Properties predicted by machine learning for materials that may not exist

When a-Ta0.74W0.15Ba0.11O2.41 is calculated with ML-r2SCAN (remark: a learned potential made the glass), the static dielectric constant ε0 is 17.1.
When Cr2N in Pnnm is calculated with ML-r2SCAN, the G-modulus is 117 GPa.